Surrogate-model predictions

compound, system, theory, migration barrier [eV]
4H-SiC, "interstitial arsenic (Asᵢ) diffusion, 1+ charge state", ML-r2SCAN meta-GGA, 2.46